Machine-learning estimates, not calculations

Compound, Case, Method, Binding energy (positive if they attract) (Nb_Hf(+1) + Ti_Hf(0) → Nb_Hf–Ti_Hf(+1)) [eV]
monoclinic HfO2, substitutional Ti on the Hf site immediately neighbouring substitutional Nb on the Hf site, ML-predicted HSE06, 0.08